Estimates, from a fitted model

For each compound: ML-estimated band gap energy [electron volts]; ML-estimated static dielectric constant; ML-estimated shear modulus [gigapascals]; ML-estimated mean atomic volume [Å^3]; ML-estimated formation enthalpy [eV per atom]
Te0.8Ge0.2Br2 1.9 10.3 6.5 34.4 -0.42
Cs1 O8 P1 Ta1 V1 3.1 17.4 35.3 16.27 -2.69
O6 Sm1 Tm3 5.1 14.1 70 14.55 -3.90
Ag1 Bi9 Te14 0.21 104 17.5 33.3 -0.18
Rb2TeBr1.7Cl4.3 (Fm-3m) 2.3 8.9 7.4 31.5 -1.35
Cs2 Cu1 S4 V1 1.8 7.7 10.1 29.3 -1.13
HgBr0.1Cl0.9 3.2 14.8 7.8 27.6 -0.67
RbTl3ZnGe2Se6 1.8 16.5 11.3 28.4 -0.58
Tb3AgGeSe7 1.9 15.9 28.8 23.7 -1.44
Ag4 As4 Gd1 Mg2 S13 1.9 14.9 17.5 21.7 -0.62
Mo0.47W0.53S1.44Se0.56 1.8 12.3 40.6 18.43 -0.88
Al2 Hg2 Se3 Te2 (P-3m1) 1.7 14.6 16.8 28.0 -0.59
Rb0.08K0.92PbI3 2.1 16.9 6.9 41.7 -1.01
Cu1 S12 Ta2 Tl3 1.3 15.6 13.7 23.8 -0.56
Cs2.91Rb0.09PW3O13 3.3 15.1 27.9 16.48 -2.39
Sr6Gd2Ti4O17 3.7 62 83 13.31 -3.49
Ca2 F2 Mn4 O9 (C2/m) 1.7 15.7 66 11.03 -2.47
Sn0.72Ca0.28S (Fm-3m) 1.1 59 27.8 24.2 -1.00
Zr0.98Hf0.02O2 5.3 23.3 96 11.44 -3.82
Ag1 As2 Sc3 Se2 0.65 18.0 30.0 21.7 -1.34
Cd2 Cs1 In1 Te4 1.7 10.0 10.0 37.5 -0.66
Ge6 Li2 O13 5.3 8.9 52 11.35 -2.04
In2FeS3.45Se0.55 1.3 12.4 22.3 22.7 -0.69
HgNa2O0.04S3.96Si 2.8 12.2 12.3 23.3 -0.95
Cu3NbS0.2Se3.8 2.2 7.0 23.4 22.3 -0.58
Ba0.97Sr0.03ZrO3 4.9 51 100 14.73 -3.69
Zn0.8Sr0.2O 3.3 10.7 43.0 12.94 -2.03
Mg1 O4 Rb1 V1 3.6 7.0 23.8 16.31 -2.66
KEuGeS3.92Se0.08 1.7 10.1 13.2 25.6 -1.36
Tl4Pb0.94Ba0.06O3 (I4/mcm) 1.5 24.8 12.2 22.1 -0.75
Sn0.997Se0.6O0.4 1.0 29.2 20.3 23.6 -0.81
Co1 Ga2 Se4 1.9 10.8 23.8 23.3 -0.65